LaB5.1Ge0.9 (Pm-3m, no. 221) (room temperature) — ML-estimated work function: 5.05 electron volts
The ML-estimated photoelectric work function of CCa2HI3N2 at room temperature is 4.3 electronvolts.